Calculated results with some random noise added

Q: What does approximate DFT-HSE06 give for Mg on Zn's site next to interstitial H in InGaZnO4 (space group P2/m) (an ordered alloy)?
A: The binding energy Eb (neutral defects, isolated defects minus complex) is -0.36 eV.

Q: What does approximate DFT-HSE06 give for the Re–Cl complex (Re_Mo–Cl_S) in molybdenite (MoS2) (space group P6_3/mmc) (remark: the donor level of Re_Mo is probably too deep)?
A: The binding energy Eb (neutral defects, isolated defects minus complex) is 0.38 eV.

Q: What does approximate DFT-HSE06 give for the H–Cl complex (H_i–Cl_O) in baddeleyite (ZrO2)?
A: The binding energy Eb (Cl_O[+] + H_i[+] -> (Cl_O–H_i)[2+], isolated defects minus complex) is 0.29 eV.

Task: estimate the approximate DFT-HSE06 result for the P–N complex (P_Si–N_C) in 3C-SiC.
Answer: binding energy Eb (neutral defects, isolated defects minus complex) -0.75 eV

Task: estimate the approximate DFT-HSE06 result for As on Si's site next to S on Si's site in diamond cubic Si (space group Fd-3m).
Answer: binding energy Eb (As_Si[+] + S_Si[0] -> (As_Si–S_Si)[+], isolated defects minus complex) 1.28 eV

Task: estimate the approximate DFT-HSE06 result for Al on C's site next to interstitial C in C (space group Fd-3m).
Answer: binding energy Eb (neutral defects, isolated defects minus complex) 3.36 eV

Q: What does approximate DFT-HSE06 give for the Hf–Hf complex (Hf_Al–Hf_Al) in wurtzite AlN?
A: The binding energy Eb (Hf_Al[+] + Hf_Al[+] -> (Hf_Al–Hf_Al)[2+], isolated defects minus complex) is -0.65 eV.

Q: What does approximate DFT-HSE06 give for the H–N complex (H_i–N_O) in MgO (space group Fm-3m) (remark: N_O–H_i(+4) may not be converged)?
A: The binding energy Eb (N_O[3+] + H_i[+] -> (N_O–H_i)[4+], isolated defects minus complex) is -0.78 eV.

Q: What does approximate DFT-HSE06 give for the Ti–Mg complex (Ti_Al–Mg_Al) in α-Al2O3 (space group R-3c)?
A: The binding energy Eb (Mg_Al[-] + Ti_Al[-] -> (Mg_Al–Ti_Al)[2-], isolated defects minus complex) is -0.92 eV.

Q: What does approximate DFT-HSE06 give for the vacancy–vacancy complex (v_Sn–v_O) in cassiterite (SnO2) (remark: v_O–v_Sn(+2) can rearrange into a lower defect; the host may rearrange around v_O–v_Sn(+2); a lower state of v_O–v_Sn(+2) may be missing; v_O–v_Sn can rearrange into a lower defect; v_Sn(0) can rearrange into a lower defect; the host may rearrange around v_Sn(0); v_Sn can rearrange into a lower defect)?
A: The binding energy Eb (EF at the VBM, isolated defects minus complex) is 2.17 eV.

Q: What does approximate DFT-HSE06 give for Ga on Hf's site next to Ta on Hf's site in HfZrO4 (space group Pc) (an ordered alloy)?
A: The binding energy Eb (EF at midgap, isolated defects minus complex) is 0.49 eV.

Task: estimate the approximate DFT-HSE06 result for Si on Al's site next to interstitial H in rhombohedral LaAlO3 (space group R-3c).
Answer: binding energy Eb (neutral defects, isolated defects minus complex) 2.24 eV

Q: What does approximate DFT-HSE06 give for the Zr–N complex (Zr_Ga–N_O) in monoclinic Ga2O3?
A: The binding energy Eb (N_O[0] + Zr_Ga[+] -> (N_O–Zr_Ga)[+], isolated defects minus complex) is -0.82 eV.

Q: What does approximate DFT-HSE06 give for the In–Cu complex (In_Ga–Cu_Ga) in zinc-blende GaAs (space group F-43m)?
A: The binding energy Eb (EF at the VBM, isolated defects minus complex) is -0.12 eV.

Q: What does approximate DFT-HSE06 give for the vacancy–Si complex (v_Ga–Si_In) in CuAu-I ordered In0.5Ga0.5As (an ordered alloy) (remark: Si_In–v_Ga(0) may not be converged; Si_In–v_Ga can rearrange into a lower defect; v_Ga can rearrange into a lower defect)?
A: The binding energy Eb (Si_In[+] + v_Ga[-] -> (Si_In–v_Ga)[0], isolated defects minus complex) is 0.45 eV.

Q: What does approximate DFT-HSE06 give for Sr on Hf's site next to W on Hf's site in monoclinic HfO2 (space group P21/c) (remark: some electrons of W_Hf(-3) may be the host's own)?
A: The binding energy Eb (EF at the CBM, isolated defects minus complex) is -0.59 eV.

Q: What does approximate DFT-HSE06 give for the K–C complex (K_i–C_Si) in α-quartz SiO2 (space group P3_221)?
A: The binding energy Eb (C_Si[+] + K_i[+] -> (C_Si–K_i)[2+], isolated defects minus complex) is 0.54 eV.

Q: What does approximate DFT-HSE06 give for the Zn–Al complex (Zn_Ga–Al_Ga) in wurtzite GaN?
A: The binding energy Eb (Al_Ga[0] + Zn_Ga[-] -> (Al_Ga–Zn_Ga)[-], isolated defects minus complex) is -0.08 eV.

Q: What does approximate DFT-HSE06 give for the Zr–Mg complex (Zr_In–Mg_In) in bixbyite In2O3?
A: The binding energy Eb (EF at midgap, isolated defects minus complex) is 0.97 eV.

Q: What does approximate DFT-HSE06 give for the F–Al complex (F_O–Al_Y) in C-type Y2O3?
A: The binding energy Eb (Al_Y[0] + F_O[0] -> (Al_Y–F_O)[0], isolated defects minus complex) is 0.51 eV.

Q: What does approximate DFT-HSE06 give for the Na–Mg complex (Na_Cu–Mg_Cu) in Cu2O (space group Pn-3m) (remark: the host may rearrange around Mg_Cu–Na_Cu(-1); the host may rearrange around Mg_Cu(-1))?
A: The binding energy Eb (Mg_Cu[-] + Na_Cu[0] -> (Mg_Cu–Na_Cu)[-], isolated defects minus complex) is 1.02 eV.

Q: What does approximate DFT-HSE06 give for N on B's site next to interstitial H in h-BN (space group P63/mmc)?
A: The binding energy Eb (EF at midgap, isolated defects minus complex) is 1.59 eV.

Task: estimate the approximate DFT-HSE06 result for Si on La's site next to interstitial O in hexagonal La2O3 (space group P-3m1).
Answer: binding energy Eb (Si_La[+] + O_i[+] -> (Si_La–O_i)[2+], isolated defects minus complex) 0.37 eV

Task: estimate the approximate DFT-HSE06 result for the S–Mg complex (S_O–Mg_Zn) in zincite (ZnO) (remark: the host may rearrange around S_O(+2)).
Answer: binding energy Eb (Mg_Zn[0] + S_O[2+] -> (Mg_Zn–S_O)[2+], isolated defects minus complex) -0.1 eV

Q: What does approximate DFT-HSE06 give for the vacancy–Ti complex (v_Hf–Ti_Hf) in hafnon (HfSiO4)?
A: The binding energy Eb (Ti_Hf[0] + v_Hf[2-] -> (Ti_Hf–v_Hf)[2-], isolated defects minus complex) is 0.56 eV.

Task: estimate the approximate DFT-HSE06 result for the Ga–Ga complex (Ga_Ge–Ga_Ge) in tetragonal GeO2.
Answer: binding energy Eb (Ga_Ge[-] + Ga_Ge[-] -> (Ga_Ge–Ga_Ge)[2-], isolated defects minus complex) -0.59 eV

Q: What does approximate DFT-HSE06 give for the Te–Ga complex (Te_Sb–Ga_Sb) in zinc-blende GaSb?
A: The binding energy Eb (EF at midgap, isolated defects minus complex) is 0.19 eV.

Task: estimate the approximate DFT-HSE06 result for the vacancy–I complex (v_Cd–I_Te) in zinc-blende CdTe (space group F-43m).
Answer: binding energy Eb (neutral defects, isolated defects minus complex) 1.74 eV

Q: What does approximate DFT-HSE06 give for the Te–O complex (Te_P–O_P) in 3C-GaP?
A: The binding energy Eb (O_P[+] + Te_P[+] -> (O_P–Te_P)[2+], isolated defects minus complex) is -0.41 eV.

Q: What does approximate DFT-HSE06 give for Mg on In's site next to Sn on In's site in zinc-blende InP (space group F-43m)?
A: The binding energy Eb (Mg_In[-] + Sn_In[+] -> (Mg_In–Sn_In)[0], isolated defects minus complex) is 0.26 eV.